crystal & functional & remark & Young's modulus E [GPa] \\
\hline
glassy SiNH (atomic ratio Si:N:H = 45:39:16, 2.273 g/cm3) & ML-r²SCAN+rVV10 & a learned potential made the glass & 127 \\
glassy Zr0.69Co0.16N0.09W0.06 & ML-r2SCAN & a learned potential made the glass; the modulus is about 15% above a fully relaxed glass's & 91 \\
melt-quenched amorphous Ni0.78Fe0.14Ti0.08 & ML-r2SCAN & a learned potential made the glass; the modulus is about 15% above a fully relaxed glass's & 132 \\
glassy yttrium boron oxynitride (Y0.75B0.25O0.435N0.71) & ML-r²SCAN+rVV10 & a learned potential made the glass & 104 \\
melt-quenched amorphous Co0.74Nb0.18P0.08 & ML-r2SCAN & a learned potential made the glass; the modulus is about 15% above a fully relaxed glass's & 163 \\
glassy Co0.71H0.17Fe0.12 & ML-r2SCAN & a learned potential made the glass; the modulus is about 15% above a fully relaxed glass's & 146 \\
glassy niobium silicon boron oxynitride (Nb0.63Si0.25B0.12O0.902N0.902) & ML-r²SCAN+rVV10 & a learned potential made the glass & 124 \\
glassy La0.66Si0.3W0.04Ox & ML-r²SCAN+rVV10 & a learned potential made the glass & 76 \\
melt-quenched amorphous Co0.84Si0.08Ni0.08 & ML-r2SCAN & a learned potential made the glass; the modulus is about 15% above a fully relaxed glass's & 158 \\
glassy Ge0.51Te0.31S0.18 & ML-r²SCAN+rVV10 & a learned potential made the glass & 32.4 \\
glassy Si0.79In0.21Ox & ML-r²SCAN+rVV10 & a learned potential made the glass & 66 \\
amorphous Si52Cu27Zr21 oxide & ML-r²SCAN+rVV10 & a learned potential made the glass & 75 \\